Formula	Space group	Case	Functional	Remark	Result
SnSi35C36	P3m1	-	ML-DFT-r2SCAN	-	bulk modulus B 225 GPa
melt-quenched amorphous Si25.9Ca7.4Zn3.7O63	-	-	ML-r²SCAN+rVV10	a learned potential made the glass	formation energy relative to the pure elements -2.96 eV per atom
BiLa7O12	Pa-3, No. 205	-	ML-r²SCAN+rVV10	-	average electron effective mass 1.89 mₑ
amorphous SiO2/HfO2 with an oxide layer of 50% Ba and 50% Sc, at 3.6×10¹⁴ cations/cm²	-	-	ML-DFT-r2SCAN	a learned potential made the glass; this method failed a lab check; the HfO2 is largely crystalline	threshold voltage shift -0.869 V
RhGa/GaN (10-10) Schottky junction	-	-	ML-r²SCAN with HSE06 band edges	this method failed a lab check	electron injection barrier 1.16 eV
AlS2Tl(12-1) surface	C2/c, No. 15	from the bulk band edges	ML-DFT-r2SCAN	-	ionisation energy 5.73 eV
In0.8125Ga0.1875As0.625Sb0.375/In0.5Al0.5As0.4375Sb0.5625 heterojunction (substrate: GaSb(110))	-	-	ML-HSE06 with spin–orbit coupling	this method failed a lab check	CBO (In0.5Al0.5As0.4375Sb0.5625 relative to In0.8125Ga0.1875As0.625Sb0.375) 0.70 eV
TiAg	P4/mmm	Ag migration by the interstitial mechanism, path: the easiest	ML-r²SCAN on a learned potential's paths	-	E_m 0.01 eV
B6Cr2Ta	P6/mmm, No. 191	tantalum vacancy diffusion, path: the easiest	ML-r²SCAN on a learned potential's paths	-	E_m 3.92 eV
CoReTb(11-20) surface	P3m1, No. 156	-	ML-DFT-r2SCAN	-	specific surface energy 1.91 J m-2
Sc2ZnO4	C2/m	(100) surface	ML-DFT-r2SCAN	-	ionisation energy 6.80 eV
O6PbSnTi2	R3m, No. 160	-	ML-DFT-HSE06	-	predicted band gap E_g 2.69 eV
Sc3NiGe3	Pnma	(001) surface	ML-DFT-r2SCAN	-	electron work function 3.60 eV
body-centered tetragonal In (101)/tetragonal TiAl3 (001) stack	-	-	ML-r²SCAN+rVV10	this method failed a lab check	work per unit area to separate the interface into two free surfaces 2.22 J m-2
Sc5Si3(11-22) surface	P63/mcm, No. 193	-	an ML model of the study of adsorption in HSE06+D4 (starting from r²SCAN's structures)	-	HSE06-D4 adsorption energy of CO -2.85 eV
GeNi2Zr	P21/c, No. 14	-	ML-DFT-r2SCAN	-	plasma frequency ω_p 2.55 eV
amorphous SiO2/HfO2 stack with an oxide layer whose cations are 50% bismuth and 50% scandium at a combined areal density of 3.6×10¹⁴ cm⁻²	-	-	ML-DFT-r2SCAN	a learned potential made the glass; this method failed a lab check; the HfO2 is largely crystalline	threshold voltage shift -0.457 V
stack with a mixed oxide of uranium (75%) and thorium (25%) between amorphous SiO2 and amorphous HfO2	-	-	ML-DFT-r2SCAN	a learned potential made the glass; this method failed a lab check; the HfO2 is largely crystalline	threshold voltage shift -0.243 V
K3TcO2	Pnnm	-	ML-r²SCAN+rVV10	-	ΔE_f -1.23 eV per atom
orthorhombic Fe3Al2Si4 (001)/orthorhombic BaAu2P4 (001) stack	-	-	ML-r²SCAN+rVV10	this method failed a lab check	work per unit area to separate the interface into two free surfaces 2.56 J m-2
Hf6AlP2	P-62m	(30-32) surface	ML-DFT-r2SCAN	-	ΔE_O* (r2SCAN) -3.82 eV
BaBiK(110) surface	F-43m, No. 216	from the bulk band edges	ML-DFT-HSE06	-	ionisation energy 3.36 eV
amorphous Si96Ta4 oxide	-	-	an ML model of a learned potential	-	volumetric mass density 2.39 g/cm³
amorphous Ta78Y13Hf9 oxide	-	-	ML-r²SCAN+rVV10	a learned potential made the glass	formation energy relative to the pure elements -3.19 eV per atom